Estimates, from a fitted model

# ML-estimated mean atomic volume [Å³ per atom]; ML-estimated formation enthalpy [eV/atom]
Cd2H5Li2S2Cs5O8 [P-1] is 18.24 -1.47
RbAgZrGe3H4S11 [Pna21] is 21.6 -0.64
YC0.98Ge0.02Br is 21.6 -1.27
Sr3NdNbIrO9 is 13.79 -2.85
Cs4Pb9 is 43.3 -0.27
Rb3NdSe3O12 is 17.24 -1.73
MgV2HPb2Se9 is 24.1 -0.60
ErBa5O8 is 18.68 -2.91
BaZr(PO4)2 is 14.56 -3.18
LaH2P2NO6 is 11.87 -2.35
BaTl2F6 [P21/c] is 17.61 -2.66
Cs1.9K0.1NaBiBr6 is 37.2 -1.50
Pr3AlC [Pm-3m] is 26.0 -0.37
Yb3ZnN is 22.1 -0.74
RbZnP is 26.5 -0.55
Hg2.48Ba2Ca2Cu1.52O8.13 [P4/mmm] is 16.33 -1.90